Neural-network predictions for known or invented materials (not simulated directly).

ML-HSE gives Mn<sub>3</sub>GeCl<sub>2</sub>F<sub>6</sub> in No. 12 a predicted energy gap of 4.4 eV.

ML-r²SCAN predicts that Ca<sub>8</sub>Pt<sub>2</sub>Mg in No. 8 has a predicted energy gap of 0.0 eV.

ML-r²SCAN predicts that HfC/AlGaAs<sub>2</sub>(110) has an areal energy density of the interface of 0.9 J m-2.

ML-r²SCAN+rVV10 gives the (Sr_Sb + Sb_Sr) defect complex in SrSb<sub>3</sub> in No. 12 (charge: 0) an antisite pair formation energy (nearby sites) of 1.8 eV.

an ML model of a dielectric-dependent hybrid + spin-orbit coupling predicts that a β-Al<sub>1.25</sub>In<sub>0.25</sub>Ga<sub>0.5</sub>O<sub>3</sub>/β-(Al<sub>x</sub>In<sub>1−x</sub>)<sub>2</sub>O<sub>3</sub> (x = 0.75) heterostructure on a (001) β-Al<sub>0.5</sub>Ga<sub>1.5</sub>O<sub>3</sub> substrate (remark: this method failed a lab check) has a conduction band offset E<sub>c</sub>(β-Al<sub>1.5</sub>In<sub>0.5</sub>O<sub>3</sub>) − E<sub>c</sub>(β-Al<sub>1.25</sub>In<sub>0.25</sub>Ga<sub>0.5</sub>O<sub>3</sub>) of 0.1 eV.

ML-r²SCAN+rVV10 predicts that amorphous 42.1In<sub>2</sub>O<sub>3</sub>–16.7Bi<sub>2</sub>O<sub>3</sub>–27SnO<sub>2</sub>–14.3ZrO<sub>2</sub> (mol%) (remark: a learned potential made the glass) has an E of 92 GPa.

ML-r²SCAN predicts that the (101) surface of NiGa<sub>3</sub> in No. 63 has an electron work function of 4.4 eV.

ML-r²SCAN+rVV10 predicts that I-4 Hg2GeSe4(001) on C2/c ZrMo2O8(20-1) (remark: this method failed a lab check) has an ideal work of separation of 0.3 J m-2.

ML-HSE06 + spin-orbit coupling predicts that In0.5625Ga0.4375P/Mg0.375Zn0.625O on ZnO(10−10) (remark: this method failed a lab check) has a valence band offset E<sub>v</sub>(In<sub>0.5625</sub>Ga<sub>0.4375</sub>P) − E<sub>v</sub>(Mg<sub>0.375</sub>Zn<sub>0.625</sub>O) of 0.8 eV.

ML-r²SCAN+rVV10 predicts that an Ir(111) coating on MoSi-terminated A15-type Mo<sub>3</sub>Si(001) (remark: this method failed a lab check) has an ideal work of separation of 4.8 J m-2.

ML-r²SCAN with HSE06 band edges predicts that nitrogen-site oxygen in Hf<sub>2</sub>N<sub>2</sub>S in No. 164 (remark: further charges may be stable) has a (0/+1) CTL above the VBM of 1.7 eV.

ML-r²SCAN predicts that TaMnMoCo in No. 216 has a predicted energy gap of 0.0 eV.

ML-r²SCAN gives MgCdP<sub>2</sub>O<sub>7</sub> in No. 5 a static dielectric constant ε<sub>0</sub> of 9.

ML-r²SCAN+rVV10 gives Nd<sub>3</sub>Zn<sub>2</sub>P<sub>4</sub> in No. 11 (remark: without LO-TO splitting) a highest Γ-point phonon frequency of 333 cm-1.

ML-r²SCAN predicts that Ba<sub>2</sub>SF<sub>2</sub> in No. 139 (T/K = 300) has a lattice thermal conductivity κ<sub>pure</sub> of isotopically pure material of 4 W/m-K.

ML-r²SCAN+rVV10 with HSE06 band edges gives cubic Rb<sub>2</sub>TeCl<sub>6</sub>(111) on cubic Li<sub>2</sub>Se(111) a valence band offset E<sub>v</sub>(Rb<sub>2</sub>TeCl<sub>6</sub>) − E<sub>v</sub>(Li<sub>2</sub>Se) of -1.9 eV.